Rough figures, taken from calculations and perturbed at random

Calculations on a complex of a substitutional tantalum impurity at the hafnium site and a substitutional strontium impurity at the hafnium site in monoclinic HfO2 with approximate HSE06 (remark: the host may rearrange around Sr_Hf–Ta_Hf(+1); the host may rearrange around Sr_Hf(0)) yield a binding energy for Sr_Hf⁰ + Ta_Hf⁺¹ → (Sr_Hf–Ta_Hf)⁺¹ (energy cost of separating the pair) of 0.23 eV.